Read every value below as a machine-learned estimate of what the stated method would give, not as a calculation or measurement. Some random noise has been added.

The ML-predicted r2SCAN value of the relaxed separation energy per unit area for V-terminated VB2(0001) coated with Pt3Sn(111), with F at 0.75 monolayer coverage at the boundary (remark: not checked against measurements) is 0.3 J/m².
If you need the relaxed separation work for Cr(110) on baddeleyite-structured HfO2(111) with 14.4 Cl atoms per square nanometre where the two meet (remark: this method failed a lab check: a work of adhesion's change between two substrates), ML-predicted r2SCAN+rVV10 gives 0.4 J/m².
Result for Ta-terminated tungsten carbide-structured TaN(0001) coated with In(101), with H impurities at 1.3e15 cm⁻² at the boundary (remark: not checked against measurements), ML-predicted r2SCAN level, work of separation after relaxation: 0.6 J/m².
For a system consisting of the Pd(001)/C-terminated WC(0001) interface after the addition of 11.4 S atoms per square nanometre (remark: this method has passed no lab check, and failed one on pairs that react), the ML-predicted r2SCAN+rVV10 work of separation is 1.39 J/m².
